Surrogate-model predictions

4H-SiC in P63mc, F on C's site next to Mg on Si's site; ML-predicted hybrid DFT (HSE06); E_bind for neutral defects (energy released on pairing) 5.74 eV
α-quartz GeO2 in P3121, Ta on Ge's site next to Te on O's site; estimated hybrid DFT (HSE06) (remark: shallow levels aren't counted); (+3/+2) defect level above the top of the valence band 0.99 eV
beta-Ga₂O₃, (Te_O–Nb_Ga) defect complex; ML-hybrid DFT (HSE06) (remark: shallow levels aren't counted); (+1/0) defect level above the top of the valence band 3.44 eV
monoclinic HfO₂ in P2₁/c, (Oᵢ–Y_Hf) defect complex; estimated hybrid DFT (HSE06); E_bind for Y_Hf[−1] + Oᵢ[+1] -> (Y_Hf-Oᵢ)[0] (energy released on pairing) 0.64 eV
ZnSe in F-43m, Sb migration by the interstitial mechanism, zinc-blende, charge +3; estimated hybrid DFT (HSE06); migration barrier 1.16 eV
cubic BN in F-43m, migration of the palladium interstitial, zinc-blende, q = +1; ML-predicted DFT (r2SCAN); migration barrier 0.97 eV
C in Fd-3m, In on C's site next to a vacancy of C; estimated hybrid DFT (HSE06); E_bind for In_C[−1] + V_C[0] -> (In_C-V_C)[−1] (energy released on pairing) 9.37 eV
rhombohedral Al₂O₃ in R-3c, migration of the tin interstitial, corundum, q = +2; surrogate DFT (r2SCAN); migration barrier 2.51 eV
cubic GaAs, (Cᵢ–Ge_Ga) defect complex; ML-estimated hybrid DFT (HSE06); E_bind for Ge_Ga[+1] + Cᵢ[−1] -> (Ge_Ga-Cᵢ)[0] (energy released on pairing) 0.59 eV
MgO in Fm-3m, Se on O's site next to Zn on Mg's site; ML-estimated hybrid DFT (HSE06); E_bind for Se_O[+2] + Zn_Mg[+1] -> (Se_O-Zn_Mg)[+3] (energy released on pairing) 0.25 eV
monoclinic InGaZnO₄ in P2/m, (V_O–Ca_Ga) defect complex, alloy in an ordered configuration; surrogate hybrid DFT (HSE06); E_bind for neutral defects (energy released on pairing) 2.62 eV
cubic In₂O₃, (Liᵢ–V_In) defect complex; estimated hybrid DFT (HSE06) (remark: shallow levels aren't counted); (+1/−2) defect level above the top of the valence band 1.52 eV
α-quartz SiO₂, (Kᵢ–Cuᵢ) defect complex; ML-estimated hybrid DFT (HSE06) (remark: shallow levels aren't counted); (+2/0) defect level above the top of the valence band 4.43 eV
zinc-blende SiGe in F-43m, (V_Ge–Ru_Si) defect complex, alloy in an ordered configuration; surrogate hybrid DFT (HSE06); E_bind for Fermi level at the valence band maximum (energy released on pairing) 1.48 eV
c-Si, (Feᵢ–N_Si) defect complex; surrogate hybrid DFT (HSE06); E_bind for N_Si[0] + Feᵢ[+1] -> (N_Si-Feᵢ)[+1] (energy released on pairing) 1.02 eV
rhombohedral perovskite LaAlO₃, (Y_La–Nb_La) defect complex; surrogate hybrid DFT (HSE06) (remark: shallow levels aren't counted); (+2/+1) defect level above the top of the valence band 3.11 eV
zinc-blende AlAs in F-43m, (Sc_Al–Mo_Al) defect complex; ML-estimated hybrid DFT (HSE06) (remark: shallow levels aren't counted); (+1/0) defect level above the top of the valence band 1.18 eV
monoclinic ZrO₂, (Hᵢ–W_Zr) defect complex; ML-estimated hybrid DFT (HSE06); E_bind for Fermi level at the conduction band minimum (energy released on pairing) 0.11 eV
wurtzite GaN, (Ti_Ga–Si_Ga) defect complex; ML-estimated hybrid DFT (HSE06); E_bind for Si_Ga[+1] + Ti_Ga[+1] -> (Si_Ga-Ti_Ga)[+2] (energy released on pairing) -0.43 eV
wurtzite AlN, (V_Al–Ga_N) defect complex; ML-predicted hybrid DFT (HSE06) (remark: shallow levels aren't counted); (−2/−3) defect level above the top of the valence band 4.49 eV
β-Si₃N₄, (Zr_Si–Nb_Si) defect complex; ML-hybrid DFT (HSE06) (remark: shallow levels aren't counted); (0/−1) defect level above the top of the valence band 3.85 eV
tetragonal SnO₂ in P4₂/mnm, migration of the tantalum interstitial, rutile, q = +4; estimated hybrid DFT (HSE06); migration barrier 1.33 eV